Fe₆₉Zr₂₀B₈Mo₃ glass / ML-DFT (r2SCAN) (remark: a learned potential made the glass) / mass density (ρ) 7.37 g/cm3
Ca₂HP in P4/nmm / ML-r2SCAN+rVV10 / electron band mass 0.54 m_e
hafnium diboride on an O-terminated diamond(110) substrate / ML-DFT (r2SCAN) / interfacial energy per unit area (γ_int) -2.09 J m-2
B18H38Cl4LaO4Zn2 in P-1 / ML-hybrid DFT (HSE06) / predicted energy gap 3.05 eV
Sr0.5Ca0.5SnO3/PbSnO3 on AgNbO3(001) / an ML model of a dielectric-dependent hybrid+SOC (remark: this method failed a lab check) / conduction band discontinuity ΔE_c (positive if higher in the second layer) -0.39 eV
Rb3Mg4F12 in Im-3m / ML-r2SCAN+rVV10 / predicted energy gap 0.00 eV
C₂₁H₂₁ClSn in R3 / ML-r2SCAN+rVV10 / hole mass 11.6 m_e
CuMgP in Pnma, vanadium substituting for Cu / ML-r2SCAN with HSE06 band edges (remark: further charges may be stable) / (+/0) CTL above the VBM 0.31 eV
LiSe₂SnTl in C2/m / ML-r2SCAN+rVV10 / hole mass 0.46 m_e
aluminum metaborate in P2₁/c / ML-hybrid DFT (HSE06) / predicted energy gap 7.35 eV
GeMgNi in P2₁3 / ML-DFT (r2SCAN) / electrical resistivity at 300 K 24.3 μΩ cm
GaAlAs2 in P-4m2, Al migration by the vacancy mechanism, charge: 3, path: the easiest / ML-r2SCAN+rVV10 on a learned potential's paths / migration barrier 1.89 eV